Formula & Symmetry & System & Theory & Remark & Transition level above valence band (+1/0) [eV] \\
\hline
LaSF & P4/nmm & S_{i} & ML-r²SCAN with HSE06 band edges & further charges may be stable & 0.78 \\
kiddcreekite (Cu6SnWS8) & - & W_{i} & ML-HSE06 & further charges may be stable & 1.07 \\
RbCuTe3 & P-1 & V_{Rb} & ML-r²SCAN+rVV10 with HSE06 band edges & further charges may be stable & 0.05 \\
Cu2HgGeSeS3 & Cm & F_{S} & ML-DD-RSH-CAM & further charges may be stable & 1.31 \\
YNbO4 & I41/a & Ta_{Nb} & ML-r²SCAN with HSE06 band edges & further charges may be stable & 0.96 \\
ZnCd3Hg2Se6 & P21 & Se on Cd's site & ML-r²SCAN+rVV10 with HSE06 band edges & further charges may be stable & 0.40 \\
RbCuSe4 & P212121 & F_{Se} & ML-HSE06 & further charges may be stable & 0.39 \\
Si2SnO5 & Cmcm & As_{Si} & ML-HSE06 & further charges may be stable & 2.02 \\